* SrAsO4·H2O (C2/c, monoclinic): ML-r2SCAN+U predicted band-gap energy 4.44 eV
* Be(0001)–B2O3(01−11) interface: ML-r2SCAN+rVV10 with HSE06 band edges Ec − EF at the interface 3.90 eV
* amorphous Sb46Ge21Ga12S21: ML-r2SCAN+rVV10 (remark: a learned potential made the glass) modulus of elasticity 42.0 GPa
* LiY9Sc3Cu3Se12O8 (Pnma, orthorhombic): ML-r²SCAN CBM effective mass 1.66 m0